Machine-learning estimates, not calculations

Crystal; Method; Remark; Work of separation [J/m²]
film of MoC(11-20) [P-6m2] on CoAl(110) [Pm-3m]; surrogate r²SCAN+rVV10; -; 3.8
P63/mmc NiSb(10-11) on Fm-3m GeTe(111); surrogate r²SCAN+rVV10; this method failed a lab check: work of separation; 1.4
film of RbErO₂(0001) [R-3m] on MgGeP₂(001) [I-42d]; surrogate r²SCAN+rVV10; -; 0.4
CoAl(110) on a rock salt-structured ZrC(001) substrate; surrogate r²SCAN+rVV10; this method has passed no lab check, and failed one on pairs that react; 2.6
Fm-3m LiBr(110) on Cmcm Sr2Ta2O7(010); surrogate r²SCAN+rVV10; -; 0.7
film of Cs₂ZrCl₆(100) [Fm-3m] on MgSiN₂(010) [Pna2₁]; surrogate r²SCAN+rVV10; -; 0.3
Pm-3m ScPt(110) on P63/mmc Tc(10-10); surrogate r²SCAN+rVV10; -; 3.7
film of TaP(001) [I4₁md] on ZnSe(110) [F-43m]; surrogate r²SCAN+rVV10; this method failed a lab check: work of separation; 2.3